In place of calculations or measurements, all entries below give a machine-learned model's estimate of what the named method would yield. Some random noise has been added.

Modelling a vacancy decorated with one Te and three Sb on adjacent substitutional sites in silicon with ML-predicted HSE06, one finds that the cluster binding energy (isolated neutral vacancy and dopants minus the neutral cluster) is 7.66 eV.
Note on a complex of substitutional Na on the Si site and Ga at a site normally held by Si at nearest-neighbour separation in Si: pair binding strength (energy by which the neutral pair lies below its separate neutral constituents) with ML-predicted HSE06 is 1.21 eV.
Using ML-predicted HSE06, we find that the interstitial detachment energy (cost of moving the added interstitial far from the cluster, all species neutral) for the complex formed when an extra Li atom between lattice sites joins the B2V complex in Ge is 1.9 eV.
Q: What is the ML-predicted HSE06 pairwise binding energy for one As atom in place of a host Si atom and Li occupying one Ge site on neighbouring sites in SiGe (remark: all defects neutral)? A: 2.2 eV.
Checked the ML-predicted HSE06 incremental binding energy (separate cluster and interstitial minus the combined complex, all neutral) for the complex formed when an extra Au atom between lattice sites joins a vacancy decorated with three Te on adjacent substitutional sites in Ge (Fd-3m) and got 2.2 eV.
ML-predicted HSE06 interstitial trapping energy for an interstitial vanadium atom held at a vacant site bordered by one S in substitutional positions in Si (Fd-3m) (remark: all defects neutral): about 2.6 eV.
System: the 1NN complex of Cu on the Ge sublattice with an extra Mn atom between lattice sites in Ge (remark: all defects neutral); functional: ML-predicted HSE06; defect-pair binding energy: 2.2 eV.
Density functional theory with ML-predicted HSE06 puts the binding energy (neutral pair relative to its separate neutral parts, positive if bound) for the nearest-neighbour configuration of interstitial Ni and Se on the Si sublattice in SiGe, ordered as zinc blende (the real alloy is random) at 0.7 eV.
In the ML-predicted HSE06 description of the defect in germanium made by adding an interstitial S atom to the vacancy-dopant cluster Sb2V, the trap binding energy (last interstitial only, all species neutral, positive if trapped) is 2.0 eV.
The ML-predicted HSE06 data give the defect binding energy (pair and separate parts all uncharged, positive means bound) for the Li_Ge substitutional defect and Al occupying one Ge site in adjacent positions in the Ge (Fd-3m) lattice as about 0.9 eV.
For the first-neighbour pair formed by a single Mn interstitial and a single Pt atom replacing Si in Si, the neutral complex binding energy at the ML-predicted HSE06 level of theory is 1.5 eV.
We consider the nearest-neighbour configuration of the Au-on-Si substitution and a single Na interstitial in SiGe, for which the ML-predicted HSE06 pair stabilization energy (energy saved by combining two neutral defects into a neutral complex) is 1.50 eV.
The total cluster binding energy that ML-predicted HSE06 assigns to a vacant site bordered by two C and two Bi in substitutional positions in silicon (remark: all defects neutral) is 4.9 eV.
If ML-predicted HSE06 is used for one Pt atom in an interstitial position paired with Hf on the Si sublattice at nearest-neighbour distance in SiGe (F-43m), the resulting binding energy (drop in energy from two distant neutral defects to one neutral pair) is 1.8 eV.
For the pair stabilization energy (energy saved by combining two neutral defects into a neutral complex) of SiGe with a single Be atom replacing Ge sitting right next to Na on the Si sublattice, ML-predicted HSE06 yields about 1.7 eV.
Within ML-predicted HSE06, the interstitial binding energy (relative to the existing neutral cluster and a distant neutral interstitial, positive if bound) for a vacancy with one In on neighbouring lattice sites in germanium after capturing the Li_i defect comes to about 1.69 eV.
The ML-predicted HSE06 number for the binding energy (cost of moving the two defects far apart, all species neutral) of Ge containing an interstitial Ag atom and one W atom in an interstitial position as nearest neighbours is 0.6 eV.
